About these data: all values are estimated by a machine-learned model of the named method and are neither calculated nor measured. Some random noise has been added.

Note that the ML-predicted r2SCAN meta-GGA interface segregation energy for one B atom in place of a host Si atom at the junction of Sr5Si3 and SiGe(001) (remark: an idealized interface) is about -0.7 eV.
The short answer is that the ML-predicted r2SCAN meta-GGA interfacial dopant segregation energy for S at a site normally held by Ge at the junction of a-Lu0.8Nb0.2O1.7 and Ge(001) (remark: an idealized interface; a learned potential made the glass) is about -0.9 eV.
As for a single Cl interstitial in the interfacial region of ZrW2 (relaxed from COD 1540828)/Si(111) (remark: an idealized interface), the interface segregation energy (lowest-energy interface site minus semiconductor bulk site) with ML-predicted r2SCAN meta-GGA comes out at about -3.17 eV.
Question: For the B_i defect where a-TiO2 meets Si(001) (remark: an idealized interface; a learned potential made the glass), what is the segregation energy (dopant energy at the best interface site minus that inside the semiconductor) in ML-predicted r2SCAN meta-GGA? Answer: -2.5 eV.
The interfacial segregation energy for the Pd interstitial at the interface of Y3Ge5 on Si(111) (remark: an idealized interface), according to ML-predicted r2SCAN meta-GGA, is -1.29 eV.
In this work, the interface segregation energy (lowest-energy interface site minus semiconductor bulk site) for Pb on Si(001) with Co at an interstitial site at the interface (remark: an idealized interface) at the ML-predicted r2SCAN meta-GGA level is -1.5 eV.
For a system consisting of the Zn_Si substitutional defect where Rh3Se8 meets Si(001) (remark: an idealized interface), the ML-predicted r2SCAN meta-GGA best-site segregation energy (interface minus semiconductor interior) is -2.24 eV.
